Estimates from a network trained on simulations for real and hypothetical materials

## NaMoSeS (P-1, triclinic)
ML-r2SCAN + SOC results
spin-orbit-induced spin splitting in the conduction band: 0.0 meV

## Rb₆ZnBr₈ (Fm-3m, cubic)
ML-r2SCAN + SOC results
spin-orbit-induced spin splitting in the conduction band: 0.0 meV

## Nb₂Mg₂CoBi (I-42d, tetragonal)
ML-r2SCAN + SOC results
spin-orbit-induced spin splitting in the conduction band: 0.1 meV

## SrSc₂S₄ (Cmcm, orthorhombic)
ML-r2SCAN + SOC results
spin-orbit-induced spin splitting in the conduction band: 0.0 meV

## H₁₇C₁₅N₁₀ClO₁₀ (P2₁/m, monoclinic)
ML-r2SCAN + SOC results
spin-orbit-induced spin splitting in the conduction band: 0.0 meV

## Ra₂OIBr (C2/m, monoclinic)
ML-r2SCAN + SOC results
spin-orbit-induced spin splitting in the conduction band: 0.0 meV

## Mg₃VBiS₃O₁₆ (F222, orthorhombic)
ML-r2SCAN + SOC results
spin-orbit-induced spin splitting in the conduction band: 2.4 meV

## CaCd5Cl12 (C2/m)
ML-r2SCAN + SOC results
spin-orbit-induced spin splitting in the conduction band: 0.0 meV

## CrNICl₃ (P-1, triclinic)
ML-r2SCAN + SOC results
spin-orbit-induced spin splitting in the conduction band: 0.0 meV

## Ba6AsP2Cl3 (P-1)
ML-r2SCAN + SOC results
spin-orbit-induced spin splitting in the conduction band: 0.0 meV

## BaPdUO₆ (P312, trigonal)
ML-r2SCAN + SOC results
spin-orbit-induced spin splitting in the conduction band: 25.2 meV

## C₁₄H₉IBr₄O₂ (P2₁, monoclinic)
ML-r2SCAN + SOC results
spin-orbit-induced spin splitting in the conduction band: 0.3 meV

## C₁₁H₁₅N₅S (P-1, triclinic)
ML-r2SCAN + SOC results
spin-orbit-induced spin splitting in the conduction band: 0.0 meV

## Tl₆SiSe₂S₇ (C2/m, monoclinic)
ML-r2SCAN + SOC results
spin-orbit-induced spin splitting in the conduction band: 0.0 meV

## CaB₂C₂ (Cmce, orthorhombic)
ML-r2SCAN + SOC results
spin-orbit-induced spin splitting in the conduction band: 0.0 meV

## CuZn₂AsSe₂ (R3, rhombohedral)
ML-r2SCAN + SOC results
spin-orbit-induced spin splitting in the conduction band: 0.1 meV

## ScAs3Se6 (C2/m)
ML-r2SCAN + SOC results
spin-orbit-induced spin splitting in the conduction band: 0.0 meV

## Tl₂Pt₃SiS₆ (P-3m1, trigonal)
ML-r2SCAN + SOC results
spin-orbit-induced spin splitting in the conduction band: 0.0 meV

## Tl₂AcBiS₄ (P2/m, monoclinic)
ML-r2SCAN + SOC results
spin-orbit-induced spin splitting in the conduction band: 0.0 meV

## BaMgSiS₄ (P2₁/m, monoclinic)
ML-r2SCAN + SOC results
spin-orbit-induced spin splitting in the conduction band: 0.0 meV

## C13Li10BrFO2PdS (P-1)
ML-r2SCAN + SOC results
spin-orbit-induced spin splitting in the conduction band: 0.0 meV

## Er₂SiO₄Se (Pbcm, orthorhombic)
ML-r2SCAN + SOC results
spin-orbit-induced spin splitting in the conduction band: 0.0 meV

## Cs₂BeS₂ (Ibam, orthorhombic)
ML-r2SCAN + SOC results
spin-orbit-induced spin splitting in the conduction band: 0.0 meV

## RbNa₂InBr₆ (R-3, rhombohedral)
ML-r2SCAN + SOC results
spin-orbit-induced spin splitting in the conduction band: 0.0 meV